# Predictions of a model fitted to DFT for known or invented materials

| Formula | Space group | Case | Functional | Formation energy [eV] |
|---|---|---|---|---|
| monoclinic CoNiW | C2/c, #15 | neutral Ni monovacancy, Ni-rich regime | ML-r²SCAN | 2.22 |
| tetragonal IrMgPtTi | I-4m2, #119 | neutral Mg monovacancy, Mg-rich regime | ML-r²SCAN | 2.28 |
| tetragonal AlPdY6 | I4/mmm, #139 | neutral Pd monovacancy, Pd-rich regime | ML-r²SCAN | 2.26 |
| K2Li(SCN)3 | Pna21 | neutral N vacancy, N-rich | ML-r²SCAN | 3.16 |
| monoclinic Cu2GePd8 | C2/m, #12 | neutral Cu monovacancy, Cu-rich regime | ML-r²SCAN | 1.23 |
| tetragonal AlLiMg2Se4 | I-4, #82 | neutral Se monovacancy, Se-rich regime | ML-r²SCAN | 4.12 |
| hexagonal Ga2Ta | P6222, #180 | neutral Ga monovacancy, Ga-rich regime | ML-r²SCAN | 1.23 |
| tetragonal Cu3Nb6Rb3Se8Te6 | P4/nmm, #129 | neutral Cu monovacancy, Cu-rich regime | ML-r2SCAN+rVV10 | 0.55 |
| Co2Ni2PdRh10 | P2/m | neutral Pd vacancy, Pd-rich | ML-r²SCAN | 1.68 |
| orthorhombic N4SiY4 | Pnma, #62 | neutral N monovacancy, N-rich regime | ML-LDA | 3.73 |
| monoclinic BaPdS3Zr | P21/m, #11 | neutral S monovacancy, S-rich regime | ML-r²SCAN | 2.85 |
| monoclinic P14Si8Sr3 | P21/c, #14 | neutral P monovacancy, P-rich regime | ML-r²SCAN | 1.61 |
| Cr4Fe2Re2BiB8 | Cmmm | neutral B vacancy, B-rich | ML-r²SCAN | 1.30 |
| orthorhombic B2CrMo2 | Immm, #71 | neutral B monovacancy, B-rich regime | ML-r²SCAN | 2.11 |
| YMoS3 | R-3 | neutral Mo vacancy, Mo-rich | ML-r²SCAN | 1.24 |
| cubic Ge4Na3Pt4 | I-43m, #217 | neutral Na monovacancy, Na-rich regime | ML-r²SCAN | 1.08 |
| orthorhombic AcS3Sc | Pnma, #62 | neutral Ac monovacancy, Ac-rich regime | ML-r2SCAN+rVV10 | 9.17 |
| orthorhombic N7Ti8 | Fmmm, #69 | neutral N monovacancy, N-rich regime | ML-r²SCAN | 3.04 |
| Sc2Pd | Fd-3m | neutral Pd vacancy, Pd-rich | ML-r²SCAN | 2.66 |
| tetragonal Ba3Ge4O12Sr | I4mm, #107 | neutral Sr monovacancy, Sr-rich regime | ML-r²SCAN | 10.58 |
| langasite-type Ca3Ga3NbO14Si2 | - | neutral O monovacancy, O-rich regime | ML-r²SCAN | 4.82 |
| monoclinic Al32O47 | P2, #3 | neutral O monovacancy, O-rich regime | ML-r²SCAN | 5.77 |
| monoclinic Na2NpRh2S6 | C2/m, #12 | neutral S monovacancy, S-rich regime | ML-r2SCAN+rVV10 | 2.57 |
| monoclinic CaIrP2Rh | C2/m, #12 | neutral Rh monovacancy, Rh-rich regime | ML-r²SCAN | 1.70 |